# Neural-network predictions

amorphous Ni93Y7 oxide by ML-r²SCAN+rVV10 (remark: a learned potential made the glass) → modulus of elasticity 105 GPa
P-43m Cu3TaTe4(110) on R-3m TlErS2(0001) by ML-r²SCAN+rVV10 with HSE06 band edges (remark: 4f levels left out) → ΔEv (Cu3TaTe4 relative to TlErS2) -0.07 eV
orthorhombic SrZnGa2 in Cmcm, strontium vacancy diffusion, path: the easiest by ML-r²SCAN on a learned potential's paths → migration energy 1.31 eV
Rb6In3As5 in R-3m by ML-r²SCAN+rVV10 → incompressibility 19.8 GPa
InAs0.1875P0.8125/In0.625Al0.125Ga0.25As on InP(001) by ML-HSE06 + spin-orbit coupling (remark: this method failed a lab check) → ΔEv (InAs0.1875P0.8125 relative to In0.625Al0.125Ga0.25As) -0.28 eV
amorphous silicon-tellurium-selenium (51 at.% Si, 24 at.% Te and 25 at.% Se) by ML-DFT-r2SCAN (remark: a learned potential made the glass) → total dielectric constant (electronic + ionic) 9.7
tetragonal Ga3AlSb4 in I-42m by ML-DFT-r2SCAN → G 34.1 GPa
tetragonal Sr2Pd3Ga4Al in I4mm by ML-DFT-r2SCAN → plasma energy ħω_p 5.15 eV
tetragonal Y2Rh3ZnGa4 in P-4m2 by ML-DFT-r2SCAN → plasma energy ħω_p 4.58 eV
tetragonal Ba3Ge4S in I4/mcm by ML-DFT-r2SCAN → G 22.5 GPa
Ge3N4 in Imma by ML-DFT-r2SCAN → predicted Eg 1.72 eV
IrGa/SiGe(001) interface by ML-DFT-r2SCAN → interfacial energy σ 0.24 J/m^2
triclinic BaCaTa2Bi2O10 in P1, (20-1) surface plane by ML-DFT-r2SCAN → ionization potential 5.53 eV
AlAs/AlSb on AlAs(001) by ML-HSE06 + spin-orbit coupling (remark: this method failed a lab check) → ΔEv (AlAs relative to AlSb) -1.29 eV
triclinic C10H9BrO5 in P-1, (111) surface plane, from the bulk band edges by ML-r²SCAN+rVV10 → ionization potential 5.94 eV
junction between LaxBi1−xAlO3 (x = 0.5) and KxAg1−xNbO3 (x = 0.5), strained to GdScO3 (001) by an ML model of a dielectric-dependent hybrid + spin-orbit coupling (remark: this method failed a lab check) → ΔEv (La0.5Bi0.5AlO3 relative to K0.5Ag0.5NbO3) -0.18 eV
trigonal ZnGa2ZrN4 in P3m1 by ML-DFT-r2SCAN → predicted Eg 1.72 eV
CaYTi3Co9 in Pnma by ML-DFT-r2SCAN → incompressibility 126 GPa
ZrTi2Ir2In3 in Amm2 by ML-DFT-r2SCAN → incompressibility 139 GPa
hexagonal baria in P6_3mc, H_O, at the allowed chemical potentials that minimize its formation energy by ML-r²SCAN with HSE06 band edges (remark: further charges may be stable) → defect formation energy with EF halfway between the VBM and CBM -0.23 eV
orthorhombic Sr4PoPd3O12 in Pnma by ML-DFT-r2SCAN → static dielectric constant 29.7
orthorhombic TmBiO3 in Pnma by ML-DFT-HSE06 → electronic contribution to the dielectric constant 4.96
a-La27.4Zr7.3B3.9O61.5 by ML-r²SCAN+rVV10 (remark: a learned potential made the glass) → modulus of elasticity 86 GPa
tetragonal tribarium silicate in I4/mcm, P_Si, at the allowed chemical potentials that minimize its formation energy by ML-r²SCAN with HSE06 band edges (remark: further charges may be stable) → defect formation energy with EF halfway between the VBM and CBM -0.43 eV